Properties predicted by machine learning for real and hypothetical materials (not first-principles results)

With ML-DFT-HSE06, we obtain for LiGeB₅PbO₁₁ [P2₁/c] a predicted electronic band gap of 6.0 eV.

Calculations on Sr3Pr2(PO4)4 [P21/c] with ML-DFT-HSE06 (remark: 4f levels left out) yield a predicted electronic band gap of 7.1 eV.

Calculations on Sr₂YBiSe₅ [Cm] with ML-DFT-HSE06 yield a predicted electronic band gap of 2.1 eV.

With ML-DFT-HSE06, we obtain for ordered YIn₁₆Se₇.₅S₁₅.₅ [Pm] a predicted electronic band gap of 1.4 eV.

With ML-DFT-HSE06, we obtain for Pu₂HfTi₁₂PN₇ [P4/mmm] a predicted electronic band gap of 0.0 eV.

Calculations on Cs₂PbHf₂O₆ [I4/mmm] with ML-DFT-HSE06 yield a predicted electronic band gap of 3.7 eV.

With ML-DD-r²SCANH with spin-orbit coupling, we obtain for Ca₃TbF₉ [P3m1] (remark: 4f levels left out) a predicted electronic band gap of 11.2 eV.

Calculations on Rb₈NiIn₁₁ [R3̄c] with ML-DD-r²SCANH with r²SCAN's spin-orbit coupling yield a predicted electronic band gap of 0.8 eV.

With ML-HSEsol, we obtain for cubic pyrochlore calcium pyroniobate a predicted electronic band gap of 2.9 eV.

With ML-DFT-HSE06, we obtain for CsPd₂S₃ [Cmcm] a predicted electronic band gap of 1.4 eV.

With ML-DFT-HSE06, we obtain for SrMgGe₂O₆ [Pnma] a predicted electronic band gap of 4.6 eV.

Calculations on Rb₂GdScS₄ [P3̄m1] with ML-DFT-HSE06 yield a predicted electronic band gap of 3.0 eV.

With ML-DFT-HSE06, we obtain for Gd₂SiS [R3̄m] a predicted electronic band gap of 0.0 eV.

Calculations on K3Rh2O6 [R-3] with ML-DFT-HSE06 yield a predicted electronic band gap of 0.9 eV.

With ML-DFT-HSE06, we obtain for SrCa₇Hg₄AsN₇ [Fmm2] a predicted electronic band gap of 0.9 eV.

Calculations on Pb2CuTeS5 [P-31m] with ML-DFT-HSE06 yield a predicted electronic band gap of 0.0 eV.